# Estimates from a network trained on simulations for possibly hypothetical materials (not calculations)

non-crystalline Si₀.₇₂B₀.₂₂Ca₀.₀₆O₁.₃₅₄N₀.₃₁₈; ML-r²SCAN with HSE06's shift (remark: a learned potential made the glass; this method failed a lab check); estimated optical band gap (Tauc) 5.83 eV